One useful number: Ti3Sc2C3N2 has an ML-estimated polycrystalline Young's modulus of 377 GPa.
Worth remembering: the calcium niobium nitride Ca2NbN3 has an ML-estimated Young's modulus of 123 GPa.